Predictions of a model fitted to DFT.

When a (201) slab of CaCu2F6 (Pm, No. 6) is calculated with ML-r²SCAN, the ionization energy is 6.8 eV.
When Ni_{In} in Ba3InSe4Br (I4/mcm, No. 140) is calculated with ML-HSE06 (remark: further charges may be stable), the acceptor ionization energy (0/1−) is 0.7 eV.
We ran ML-r²SCAN+rVV10 on Cs3RbBr4 (P42/mbc, No. 135) and found that its m_h* is 2.7 m0.
We ran ML-HSE06 + spin-orbit coupling on the interface of GaAsP (75% P) with ZnCdS (43.75% Zn) grown on InP(001) (remark: this method failed a lab check) and found that its conduction band offset (Zn0.4375Cd0.5625S relative to GaAs0.25P0.75) is -0.1 eV.
We ran ML-r²SCAN on La2PdAlGe4 (Amm2, No. 38) and found that its G-modulus is 40 GPa.
We ran ML-r²SCAN on TbTiCo (Pmm2, No. 25) and found that its ΔE_f is -0.1 eV atom⁻¹.
We ran ML-r²SCAN on a (31-1) slab of Hf4SeS2 (C2/m, No. 12) and found that its workfunction is 3.3 eV.
We ran ML-r²SCAN on neutral v_{Ge} in dibarium germanate (Pnma, No. 62) (in the germanium-rich limit) and found that its ΔE_f is 8.8 eV.
We ran ML-r²SCAN+rVV10 on a (110) slab of Cs2Rb4Na3Al3As6 (C2/c, No. 15) and found that its ionization energy is 2.2 eV.
When W26Te53 (P1) is calculated with ML-r²SCAN+D4, the G-modulus is 22 GPa.
When Ba2Mg3Al4Si (P-4m2, No. 115) is calculated with ML-r²SCAN, the free-carrier plasma frequency is 3.5 eV.
When the trigonal CaO2H2(0001)/cubic InP(100) interface, fit 2 is calculated with ML-r²SCAN+rVV10 with HSE06 band edges, the valence band offset (CaO2H2 relative to InP) is -3.1 eV.